Provenance: each value below was estimated by a machine-learned model emulating the named method, and none was calculated or measured. Some random noise has been added.

For Sb on the Si sublattice placed at the amorphous In0.9P0.1O1.6-on-Si(001) interface (remark: an idealized interface; a learned potential made the glass), the ML-r2SCAN best-site segregation energy (interface minus semiconductor interior) is -0.5 eV.
We report the ML-r2SCAN best-site segregation energy for an interface between Be (hcp) and Ge(111) containing a substitutional In atom (remark: an idealized interface) as about 0.16 eV.
Note that the ML-r2SCAN segregation energy per atom (most stable interface position minus a position inside the semiconductor) for an interface between VGe2 and Si(111) containing an extra N atom between lattice sites (remark: an idealized interface) is -1.7 eV.
Within ML-r2SCAN, the segregation energy (minimum dopant energy over interface sites minus its energy within the semiconductor) for Co at an interstitial site in the interfacial region of TaGe2/Si(001) (remark: an idealized interface) comes to -2.4 eV.
Q: What is the ML-r2SCAN segregation energy (negative when the best interface site is more stable than a site inside the semiconductor) for Be occupying one Si site at the interface that Si(110) forms with Mo3Ga (remark: an idealized interface)? A: about -2.2 eV.
Checked the ML-r2SCAN segregation energy (best interface site versus semiconductor bulk, negative values favour pile-up) for the Ru_i defect located at the Ge(111)/Lu3Si5 boundary (remark: an idealized interface) and got -2.95 eV.
We consider the Mn interstitial at the interface of Si(001) with an overlayer of amorphous Y2O3 (remark: an idealized interface; a learned potential made the glass), for which the ML-r2SCAN segregation energy per dopant atom is 0.3 eV.
For the W interstitial at the interface of Pd2Si (Fe2P type) on Ge(111) (remark: an idealized interface), the segregation energy (energy change on moving the dopant from inside the semiconductor to its most stable interface site) at the ML-r2SCAN level of theory is -2.5 eV.
Q: What is the ML-r2SCAN interface segregation energy (lowest-energy interface site minus semiconductor bulk site) for amorphous SrO on SiGe(001) with a single Mo interstitial at the interface (remark: an idealized interface; a learned potential made the glass)? A: -0.9 eV.
For Al at an interstitial site at the interface of Si(110) with an overlayer of In (remark: an idealized interface), ML-r2SCAN gives the dopant segregation energy (best interface site relative to the semiconductor interior, negative if the interface is preferred) as -2.2 eV.
Within ML-r2SCAN, the segregation energy (best interface site versus semiconductor bulk, negative values favour pile-up) for one As atom in place of a host Si atom at the boundary between SiGe(001) and a film of amorphous Al0.9Mg0.1O1.45 (remark: an idealized interface; a learned potential made the glass) comes to -0.7 eV.
ML-r2SCAN predicts the bulk-to-interface transfer energy (dopant energy at the best interface site minus that in the semiconductor) for the LaSe (relaxed from COD 1539378)/Si(111) interface with Be substituting for Si (remark: an idealized interface) to be -1.7 eV.
Going by ML-r2SCAN, the best-site segregation energy for the Hf interstitial at the boundary between Si(110) and a film of TaGe2 (remark: an idealized interface) should be -3.2 eV.
For an extra Ta atom between lattice sites at the buried interface of amorphous SiO2-covered Si(001) (remark: an idealized interface; a learned potential made the glass), we find the ML-r2SCAN segregation energy (final minus initial energy as the dopant leaves the semiconductor interior for the best interface site) to be about 0.0 eV.
The ML-r2SCAN functional places the segregation energy per atom (most stable interface position minus a position inside the semiconductor) for an interstitial Co atom at the interface between CaSi and Si(110) (remark: an idealized interface) at -1.5 eV.
